| Formula | Functional | Remark | Electron barrier [eV] |
|---|---|---|---|
| amorphous Ta0.9Er0.1O2.4 on 4H-SiC | ML-r2SCAN with hybrid band edges | a learned potential made the glass; this method failed a lab check; 4f levels left out | 0.34 |
| interface between a-Y₀.₉Ge₀.₁O₁.₅₅ and GaN | ML-r2SCAN with hybrid band edges | a learned potential made the glass; this method failed a lab check | 1.42 |
| amorphous P0.7La0.3O2.2 on InGaP2 | ML-r2SCAN with hybrid band edges | a learned potential made the glass; this method failed a lab check | 3.93 |
| interface between a-Nd₀.₇Al₀.₃O₁.₀₉N₀.₂₇ and 1L MoTe₂ | ML-r2SCAN with hybrid band edges | a learned potential made the glass; this method failed a lab check; 4f levels left out | 2.43 |
| interface between a-Dy₀.₈Mg₀.₂O₁.₄ and InAlAs₂ | ML-r2SCAN with hybrid band edges | a learned potential made the glass; this method failed a lab check; 4f levels left out | 1.57 |
| amorphous Ti0.7Sn0.3O2 on GaSb | ML-r2SCAN with hybrid band edges | a learned potential made the glass; this method failed a lab check | 0.77 |
| amorphous B0.9Nd0.1O0.91N0.39 on 4H-SiC | ML-r2SCAN with hybrid band edges | a learned potential made the glass; this method failed a lab check; 4f levels left out | 2.78 |
| amorphous Si0.6Hf0.4O2 on Ge | ML-r2SCAN with hybrid band edges | a learned potential made the glass; this method failed a lab check | 3.72 |
| interface between a-Y₀.₉Ta₀.₁O₁.₆ and 3C-SiC | ML-r2SCAN with hybrid band edges | a learned potential made the glass; this method failed a lab check | 2.67 |
| interface between a-Al₀.₉Sn₀.₁O₁.₁₃P₀.₂₈ and GaN | ML-r2SCAN with hybrid band edges | a learned potential made the glass; this method failed a lab check | 2.02 |
| amorphous Nb0.8Pr0.2O2.3 on 4H-SiC | ML-r2SCAN with hybrid band edges | a learned potential made the glass; this method failed a lab check; 4f levels left out | -0.17 |
| interface between a-Y₂O₃ and Si | ML-r2SCAN with hybrid band edges, after melting in r2SCAN | this method failed a lab check | 1.56 |